Estimated by a model fitted to DFT

Pmmn RuB2(110) on Fm-3m BaO(100); ML-predicted r2SCAN+rVV10 (remark: this method failed a lab check: work of separation); work of separation per unit area: 1 J m-2
Pm-3m RuAl(100) on P41212 Ti5Si4(001); ML-predicted r2SCAN+rVV10; work of separation per unit area: 6.3 J m-2
P4/mmm NbIr(100) on P63/mmc Tm(10-11); ML-predicted r2SCAN+rVV10; work of separation per unit area: 4.4 J m-2
P63/mmc BaAgP(10-10) on F-43m ZnTe(100); ML-predicted r2SCAN+rVV10; work of separation per unit area: 1 J m-2